Surrogate-model predictions

According to ML-estimated HSE06, interstitial H beside Re replacing a C atom in 4H-SiC (P63mc) (remark: shallow levels aren't counted) has a transition level above valence band (+1/0) of 2.12 eV. At the ML-HSE06 level, a nearest-neighbor pair of a Mn interstitial and a Be atom occupying an Al site in α-Al2O3 (remark: shallow levels aren't counted) shows a E(+3/+2) − E_VBM of 0.93 eV. At the surrogate HSE06 level, a complex of a Re atom occupying a Hf site and Ta substituting for Hf in HfO2 (Pca21) (remark: shallow levels aren't counted) shows a location of ε(-2/-3) above the valence band edge of 5.25 eV. At the surrogate HSE06 level, the K_Ga-Y_Ga pair in β-Ga2O3 (remark: shallow levels aren't counted) shows a ε(+1/0) − E_V of 0.63 eV. At the ML-HSE06 level, one As atom in place of a host N atom as a nearest neighbour of B substituting for Al in wurtzite AlN (remark: shallow levels aren't counted) shows a location of ε(+4/+3) above the valence band edge of 0.28 eV. At the ML-estimated HSE06 level, Ga on the O sublattice with P on the Zr sublattice as its nearest neighbour in baddeleyite (ZrO2) (remark: shallow levels aren't counted) shows a thermodynamic charge transition level (0/-1) from the valence band of 3.93 eV. At the estimated HSE06 level, the In_Ga-W_Ga pair in wurtzite GaN (remark: shallow levels aren't counted) shows a transition level above valence band (+1/0) of 2.93 eV. According to ML-HSE06 hybrid DFT, a pair made of interstitial vanadium and interstitial C in diamond cubic Si (Fd3̄m) (remark: shallow levels aren't counted) has a transition level above valence band (0/-1) of 1.06 eV.